Estimates, from a fitted model

compound | ML-estimated coefficient of linear thermal expansion [10⁻⁶ K⁻¹]
GePtO4 is 5.4
Sm6Mg3S18C4 is 14
LuAuO3 is 7.6
Rh0.9Pt0.1 is 9
Sr2Zn2CuP2O2 is 15
EuCl (F-43m) is 26
Lu1.8Yb0.2Hf2O7 is 7.8
KGd(TeS4)2 (C2/c) is 20
YAgSe2 is 13
BiCrWO6 (P-31c) is 6.6
SrZn5Sb4 is 18
Ba0.46Sr0.54MoO4 is 12
Ag2MoSiO6 is 12
TaIr1.44B0.48 is 7.0
BaS2O7 is 23
Zr2Ce2O7 is 9
CeNa2P2S7 is 18
Na2F is 44
Er0.95Tb0.05Si1.67 is 12
Al3Ca4ErO10 is 7.6
Zr15Mn4Fe2Si9O11 is 9
SrCrS4 (I41/amd) is 14
Cd0.91Mg0.09 is 30
V5GeB2 is 9
LuN6 is 21
Cd2Si is 16
BiGaOSe2 is 12
GdBiO3 (R-3c) is 11
Ga4Se7O is 11
Fe2C0.1431N0.721O0.0159 is 17
Ti3Si0.67Ge0.33C2 is 9
C13N2 is 8